Surrogate-model predictions

When AgMg(110) in contact with Pb-terminated PbTiO3(100) (tetragonal perovskite type) is calculated with ML-estimated r²SCAN+rVV10 (remark: this method failed a lab check: a work of adhesion's change between two substrates), the work of separation is 0.9 J/m^2. When the orthorhombic Pd3S(110)/cubic Laves phase PrPt2(110) interface is calculated with ML-estimated r²SCAN+rVV10, the work of separation is 3.3 J/m^2. We ran ML-estimated r²SCAN+rVV10 on the fcc Co(111)/α-Mg3Sb2(01-11) interface (remark: this method failed a lab check: work of separation) and found that its work of separation is 1.7 J/m^2. When the trigonal AgScSe2(10-10)/chalcopyrite-type CuPN2(110) interface is calculated with ML-estimated r²SCAN+rVV10, the work of separation is 1.1 J/m^2. When the bcc Li(100)/tetragonal HfO2(100) interface is calculated with ML-estimated r²SCAN+rVV10 (remark: this method failed a lab check: work of separation), the work of separation is 1.5 J/m^2. When Sr(001) in contact with MgWO4(−111) (wolframite type) is calculated with ML-estimated r²SCAN+rVV10 (remark: this method failed a lab check: a work of adhesion's change between two substrates), the work of separation is 1.4 J/m^2. We ran ML-estimated r²SCAN+rVV10 on the monoclinic Nb2O5(100)/trigonal CaMg2Sb2(10-11) interface and found that its work of separation is 0.9 J/m^2. When the orthorhombic TiGe2(010)/cubic CoSi2(111) interface is calculated with ML-estimated r²SCAN+rVV10, the work of separation is 2.2 J/m^2. When the rhombohedral Ba3Nb2O8(01-12)/wurtz-stannite Cu2CdSiS4(010) interface is calculated with ML-estimated r²SCAN+rVV10, the work of separation is 0.6 J/m^2. When the cubic HoTl(111)/hexagonal V2AlC(0001) interface is calculated with ML-estimated r²SCAN+rVV10, the work of separation is 3.1 J/m^2. When Pm-3m YbPd(110) on P63/mmc Zr(10-10) is calculated with ML-estimated r²SCAN+rVV10, the work of separation is 2.7 J/m^2. When the Cu3Au-type PaIr3(111)/CsCl-type SmRh(110) interface is calculated with ML-estimated r²SCAN+rVV10, the work of separation is 3.6 J/m^2. We ran ML-estimated r²SCAN+rVV10 on the fcc Cu(110)/monoclinic Nb2Se3(10-1) interface and found that its work of separation is 1.4 J/m^2. We ran ML-estimated r²SCAN+rVV10 on I4/mmm MoSi2(001) on I4/mmm Ca4P2O(001) (remark: this method failed a lab check: work of separation) and found that its work of separation is 1.2 J/m^2. When the stannite Cu2CdSnTe4(001)/hexagonal MoTe2(0001) interface is calculated with ML-estimated r²SCAN+rVV10, the work of separation is 0.3 J/m^2. We ran ML-estimated r²SCAN+rVV10 on the rhombohedral RbSmS2(0001)/tetragonal AgInS2(101) interface and found that its work of separation is 0.3 J/m^2. When the L12 Ni3Si(111)/tetragonal ZnSnAs2(110) interface is calculated with ML-estimated r²SCAN+rVV10 (remark: this method failed a lab check: work of separation), the work of separation is 2 J/m^2. When the cubic ZrIr3(100)/trigonal AgScSe2(10-12) interface is calculated with ML-estimated r²SCAN+rVV10 (remark: this method failed a lab check: work of separation), the work of separation is 2.2 J/m^2. When the cubic ZrRh3(110)/perovskite LaRhO3(100) interface is calculated with ML-estimated r²SCAN+rVV10 (remark: this method failed a lab check: work of separation), the work of separation is 3.3 J/m^2. When the C49 ZrSi2(010)/P-AuBr(001) interface is calculated with ML-estimated r²SCAN+rVV10 (remark: this method failed a lab check: work of separation), the work of separation is 1.6 J/m^2. When P42/mnm CrO2(100) on Pm-3m TiRu(100) is calculated with ML-estimated r²SCAN+rVV10, the work of separation is 4.5 J/m^2. We ran ML-estimated r²SCAN+rVV10 on the cubic Ca(111)/hexagonal YCu5(0001) interface and found that its work of separation is 2.2 J/m^2. When the cubic TaIr3(111)/cubic Si(100) interface is calculated with ML-estimated r²SCAN+rVV10 (remark: this method failed a lab check: work of separation), the work of separation is 3.6 J/m^2. When Pt(001) in contact with NbC(110) (rock salt type) is calculated with ML-estimated r²SCAN+rVV10 (remark: this method has passed no lab check, and failed one on pairs that react), the work of separation is 4.7 J/m^2.